Output of a DFT surrogate for possibly hypothetical materials.

- BaGeF₆(112̄0) deposited on hexagonal CdSe(0001)A: ML-r²SCAN+rVV10 with HSE06 band edges valence band offset Ev(film) − Ev(substrate) -4.96 eV
- Ge₂Sb₂Te₅(0001) deposited on Ag₂SO₄(001): ML-r²SCAN+rVV10 with HSE06 band edges valence band offset Ev(film) − Ev(substrate) 1.52 eV
- TlErS₂(0001) deposited on Ba₂PdF₆(100): ML-r²SCAN+rVV10 with HSE06 band edges (remark: 4f levels left out) valence band offset Ev(film) − Ev(substrate) 3.19 eV
- AgCu₂PS₄(110) deposited on ZnAl₂O₄(111), lattice match 3: ML-r²SCAN+rVV10 with HSE06 band edges valence band offset Ev(film) − Ev(substrate) 1.51 eV
- Au₂O₃(100) deposited on ZnSe(111)A: ML-r²SCAN+rVV10 with HSE06 band edges valence band offset Ev(film) − Ev(substrate) -0.67 eV
- Pnma CaZrO3(010) on P-4m2 HgCdTe2(001) [zincblende (100)]: ML-r²SCAN+rVV10 with HSE06 band edges valence band offset Ev(film) − Ev(substrate) -2.34 eV
- R-3m CuGaO2(01-12) on Pnma GeSe(001): ML-r²SCAN+rVV10 with HSE06 band edges valence band offset Ev(film) − Ev(substrate) -0.72 eV
- BaTe₂(101) deposited on YPtSb(110): ML-r²SCAN+rVV10 with HSE06 band edges valence band offset Ev(film) − Ev(substrate) -0.75 eV
- P-4m2 InGaAs2(112) [zincblende (110)] on I41/a BaMoO4(001): ML-r²SCAN+rVV10 with HSE06 band edges valence band offset Ev(film) − Ev(substrate) 4.01 eV
- SrTiO₃(110) deposited on La₂SiO₅(101̄): ML-r²SCAN+rVV10 with HSE06 band edges valence band offset Ev(film) − Ev(substrate) 0.17 eV
- monoclinic Al₂O₃(100) deposited on BiInO₃(010): ML-r²SCAN+rVV10 with HSE06 band edges valence band offset Ev(film) − Ev(substrate) -0.57 eV
- Pca21 ZrO2(100) on Fd-3m MgRh2O4(110): ML-r²SCAN+rVV10 with HSE06 band edges valence band offset Ev(film) − Ev(substrate) -1.92 eV